Estimates from a network trained on simulations for materials that may not exist (not simulated directly)

Calculations on the (102) surface of Rh2TiSi (I4/mmm) with ML-DFT (r2SCAN) yield a surface energy γ of 2.03 J/m2. Calculations on the β-Al$_{0.5}$Ga$_{1.5}$O$_{3}$/β-Al$_{1.5}$In$_{0.5}$O$_{3}$ heterojunction, strained to β-Al$_{2}$O$_{3}$ ($\bar{2}$01) with an ML model of a dielectric-dependent hybrid with spin–orbit coupling (remark: this method failed a lab check) yield a VBO (β-Al$_{0.5}$Ga$_{1.5}$O$_{3}$ relative to β-Al$_{1.5}$In$_{0.5}$O$_{3}$) of -0.07 eV. With ML-hybrid DFT (HSE06), we obtain for Al on Mg's site in MgCdZn2Te4 (I-42m) (remark: further charges may be stable) a (+/0) level relative to the valence band maximum of 2.26 eV. With ML-r2SCAN+rVV10, we obtain for CeO$_{2}$ (111) (fluorite structure) with a CuAu (101) overlayer (remark: this method failed a lab check) an ideal work of separation (W$_{sep}$) of 1.03 J/m2.